ML-r2SCAN meta-GGA gives Sr3Sc2N4 in C2/c (at 300 K) a κ_L (isotopically pure) of 2.88 W/(m·K). ML-r2SCAN meta-GGA predicts that FeScNa2O4 in P-3m1, No. 164 (at 300 kelvin) has a κ_L (isotopically pure) of 10.0 W/(m·K). ML-r2SCAN meta-GGA predicts that Ac3CeRb3O8 in R-3m, No. 166 (at 300 kelvin) has a κ_L (isotopically pure) of 2.34 W/(m·K). ML-r2SCAN meta-GGA gives Zr2N2Se in P63/mmc an average lattice thermal conductivity κ_L at 300 K without isotope scattering (Boltzmann transport equation, r2SCAN) of 19.9 W/(m·K). ML-r2SCAN meta-GGA gives TiGa2MgO6 in R-3, No. 148 an average lattice thermal conductivity κ_L at 300 K without isotope scattering (Boltzmann transport equation, r2SCAN) of 7.5 W/(m·K). ML-r2SCAN meta-GGA gives Ba3Al10TiO20 in C2/m (at 300 K) a κ_L (isotopically pure) of 4.7 W/(m·K). ML-r²SCAN+U predicts that VAuO3 in Pnna, No. 52 (at 300 kelvin) has a κ_L (isotopically pure) of 3.3 W/(m·K). ML-r2SCAN meta-GGA gives Al2CaCS2 in P-3m1, No. 164 (temperature: 300) an average lattice thermal conductivity κ_L at 300 K without isotope scattering (Boltzmann transport equation, r2SCAN) of 22.5 W/(m·K). ML-r2SCAN meta-GGA predicts that SnH5C2PO3 in Cc, No. 9 (at 300 kelvin) has a κ_L (isotopically pure) of 1.36 W/(m·K). ML-r²SCAN+rVV10 predicts that YRbTe2 in R-3m, No. 166 (temperature: 300) has an average lattice thermal conductivity κ_L at 300 K without isotope scattering (Boltzmann transport equation, r2SCAN) of 2.94 W/(m·K). ML-r²SCAN+D4 gives ScYTe3Se in P-1, No. 2 an average lattice thermal conductivity κ_L at 300 K without isotope scattering (Boltzmann transport equation, r2SCAN) of 1.05 W/(m·K). ML-r2SCAN meta-GGA gives FeIn2Cl9 in P1, No. 1 (temperature: 300) an average lattice thermal conductivity κ_L at 300 K without isotope scattering (Boltzmann transport equation, r2SCAN) of 0.96 W/(m·K). ML-r2SCAN meta-GGA predicts that strontium magnesium tungstate in P21/c, No. 14 (at 300 kelvin) has a κ_L (isotopically pure) of 3.09 W/(m·K). ML-r2SCAN meta-GGA predicts that Al2BeLiSb3 in P63, No. 173 has an average lattice thermal conductivity κ_L at 300 K without isotope scattering (Boltzmann transport equation, r2SCAN) of 12.7 W/(m·K). ML-r²SCAN+U predicts that SrSnW3O8 in P21 (at 300 K) has a κ_L (isotopically pure) of 3.6 W/(m·K). ML-r2SCAN meta-GGA gives Bi2ErO4Cl in P4/mmm, No. 123 (at 300 kelvin) a κ_L (isotopically pure) of 6.7 W/(m·K).